Calculated results with some random noise added

Formula  Space group  Case  Functional  Remark  Result
monoclinic ZrO2  -  Si_Zr substitutional defect paired with the Ti_Zr substitutional defect at nearest-neighbour distance  approximate HSE06  some electrons of Si_Zr–Ti_Zr(-3) may be the host's own; some electrons of Si_Zr(-2) may be the host's own  binding energy when E_F lies at the conduction band's bottom -0.26 eV
zinc-blende CdTe  -  complex of an As_Te substitution and a missing Cd atom  approximate HSE06  As_Te–v_Cd(+3) can rearrange into a lower defect; As_Te–v_Cd can rearrange into a lower defect; the host may rearrange around As_Te(+1)  association energy for As_Te(+1) + v_Cd(0) + 2 h⁺ → As_Te–v_Cd(+3) 2.65 eV
θ-Al2O3  C2/m  N occupying one O site and a single Mg atom replacing Al side by side  approximate HSE06  -  energy gain upon Mg_Al(-1) + N_O(-1) → Mg_Al–N_O(-2) -0.69 eV
wurtzite GaN  P63mc  complex of arsenic replacing a nitrogen atom and manganese replacing a gallium atom  approximate HSE06  -  fixed-charge binding energy (q = +1) 1.24 eV
zinc-blende GaAs  -  Cu atom occupying a Ga site next to a Sn atom occupying a Ga site  approximate HSE06  -  pair binding energy at total charge -1 0.34 eV
4H-SiC  -  nearest-neighbour configuration of interstitial H and a single N interstitial  approximate HSE06  N_i can rearrange into a lower defect  fixed-charge binding energy for H_i(+1) + N_i(0) → H_i–N_i(+1) 1.86 eV
hexagonal La2O3  -  first-neighbour pair formed by one Ge atom in place of a host La atom and substitutional Hf on the La site  approximate HSE06  -  binding energy (Fermi level at mid-gap) 0.37 eV
quartz-type GeO2  -  nitrogen at an oxygen site beside nitrogen at an oxygen site  approximate HSE06  -  binding energy (positive if they attract) (N_O(0) + N_O(0) → N_O–N_O(0)) 1.18 eV
crystalline InGaZnO4, with Ga and Zn ordered in rows  -  W on In's site next to interstitial O  approximate HSE06  W_In(+3) may not be converged  binding energy of the complex formed via W_In(+3) + O_i(0) → W_In–O_i(+3) 0.24 eV
cubic BN  -  Mg_B-V_N complex  approximate HSE06  v_N can rearrange into a lower defect  binding energy (positive if they attract) (Fermi level at mid-gap) 3.02 eV
monoclinic HfO2  -  first-neighbour pair formed by the S_O substitutional defect and N at an interstitial site  approximate HSE06  S_O–N_i(+8) may not be converged; S_O–N_i can rearrange into a lower defect; the host may rearrange around S_O(+6); S_O(+6) may not be converged; N_i can rearrange into a lower defect; a level of S_O–N_i may be missing  binding energy of the +8 complex -2.14 eV
ZrSiO4  I41/amd  N on O's site next to N on O's site  approximate HSE06  N_O–N_O(+4) may not be converged; the host may rearrange around N_O–N_O(+4); N_O(+5) can rearrange into a lower defect; N_O(+5) may not be converged; the host may rearrange around N_O(+5)  pair binding energy for a Fermi level at the valence band's top -2.93 eV
quartz (SiO2)  P3221  Al on Si's site next to Ge on Si's site  approximate HSE06  -  Fermi-level-dependent binding energy at the conduction band's bottom -0.26 eV
zircon-type HfSiO4  -  one B atom in place of a host Si atom with the F_O substitutional defect as its nearest neighbour  approximate HSE06  -  binding energy (positive if they attract) (between neutral defects) 6.66 eV
sinoite (Si2N2O)  -  1NN complex of a single Si vacancy with a single N vacancy  approximate HSE06  v_N–v_Si(-3) can rearrange into a lower defect; v_N–v_Si(-3) may not be converged; v_N–v_Si can rearrange into a lower defect; v_N can rearrange into a lower defect; the host may rearrange around v_Si(-2); v_Si can rearrange into a lower defect  defect-pair binding energy for v_N(-1) + v_Si(-2) → v_N–v_Si(-3) 4.83 eV
β-Si3N4  -  Hf on Si's site next to a vacancy of N  approximate HSE06  -  complex binding energy for total charge 0 2.7 eV
rock-salt MgO  -  Mg vacancy paired with the H_i defect at nearest-neighbour distance  approximate HSE06  -  binding energy of the complex formed via v_Mg(0) + H_i(+1) → v_Mg–H_i(+1) 1.99 eV
silicon  -  nearest-neighbor pair of S replacing a Si atom and Au in place of one Si atom  approximate HSE06  -  binding energy of the complex formed via Au_Si(0) + S_Si(+1) → Au_Si–S_Si(+1) 2.07 eV
wurtzite ZnO  P63mc  Mg_Zn substitutional defect immediately neighbouring interstitial Li  approximate HSE06  -  binding energy at E_F = mid-gap -0.02 eV
ZnTe  F-43m  complex of substitutional N on the Te sublattice and N on the Te site  approximate HSE06  a lower state of N_Te–N_Te(-1) may be missing  neutral-state association energy -0.24 eV
germanium  -  N-on-Ge substitution and a single P atom replacing Ge on neighbouring sites  approximate HSE06  -  neutral binding energy 1.18 eV
zinc-blende GaP  F-43m  tellurium atom occupying a phosphorus site next to a H_i interstitial  approximate HSE06  -  binding energy when E_F lies at the conduction band's bottom 0.8 eV
w-AlN  -  O substituting for N paired with O at a N site  approximate HSE06  -  binding energy, neutral complex from neutral partners 1.6 eV
zinc-blende InP  F-43m  nearest-neighbour pair of S substituting for P and substitutional S on the P site  approximate HSE06  -  equilibrium binding energy at the valence band's top -0.37 eV